Note: every value here is a machine-learned estimate of the named method's result; none was calculated or measured. Some random noise has been added.

With the ML-predicted HSE06 functional, the pair binding energy (energy of the isolated neutral defects minus that of the neutral pair) for one vanadium atom in an interstitial position paired with Y at a site normally held by Si at nearest-neighbour distance in SiGe works out to 2.0 eV.
The ML-predicted HSE06 trapping energy (energy released when the neutral cluster binds one more neutral interstitial) for the dopant-decorated vacancy SbV in silicon after capturing interstitial Zr is 3.2 eV.
Density functional theory with ML-predicted HSE06 puts the neutral-pair binding energy (positive when the pair is more stable than its separate neutral parts) for Se at a site normally held by Ge in the first coordination shell of a single Au interstitial in SiGe, ordered as zinc blende (the real alloy is random) at 1.1 eV.
When a defect pair in SiGe, ordered as zinc blende (the real alloy is random) with the H interstitial next to Re occupying one Si site (remark: all defects neutral) is treated with ML-predicted HSE06, the pairwise binding energy is 1.93 eV.
Entry for a single S interstitial as a nearest neighbour of an interstitial Na atom in SiGe: ML-predicted HSE06 binding energy (separated minus paired, all defects neutral) = 1.0 eV.
This section concerns interstitial Ru next to one Cu atom in an interstitial position in silicon (remark: all defects neutral), whose defect-pair binding energy in ML-predicted HSE06 is about 0.63 eV.
The table lists the ML-predicted HSE06 defect-defect binding energy for Nb occupying one Si site paired with Zn at a site normally held by Si at nearest-neighbour distance in SiGe, ordered as zinc blende (the real alloy is random) (remark: all defects neutral) as about 0.8 eV.
Next is an interstitial O atom as a nearest neighbour of a single vanadium atom replacing Ge in germanium, where ML-predicted HSE06 puts the pair binding strength (energy by which the neutral pair lies below its separate neutral constituents) at 1.9 eV.
Going by ML-predicted HSE06, the neutral-pair binding energy (positive when the pair is more stable than its separate neutral parts) for one O atom in place of a host Ge atom paired with an extra Cr atom between lattice sites at nearest-neighbour distance in SiGe, ordered as zinc blende (the real alloy is random) should be 2.1 eV.
With ML-predicted HSE06, the neutral-state binding energy for a pair of adjacent defects in SiGe, ordered as zinc blende (the real alloy is random) comprising the Ni_i defect and substitutional Ca on the Si site is 2.2 eV.
